Predictions of a model fitted to DFT for materials that may not exist (not first-principles results):

| Formula | Theory | Remark | Young's modulus [GPa] |
|---|---|---|---|
| glassy 30.2Al2O3-56.1ZrO2-13.7La2O3 (mol%) | ML-r²SCAN+rVV10 | a learned potential made the glass | 122 |
| melt-quenched amorphous Mo67Zr20B13 | ML-r2SCAN | a learned potential made the glass; the modulus is about 15% above a fully relaxed glass's | 145 |
| glassy 86.3SnO2-7.1Al2O3-4.4ZnO-2.2Ga2O3 (mol%) | ML-r²SCAN+rVV10 | a learned potential made the glass | 133 |
| amorphous Si51Al37In8Zn4 oxide | ML-r²SCAN+rVV10 | a learned potential made the glass | 87 |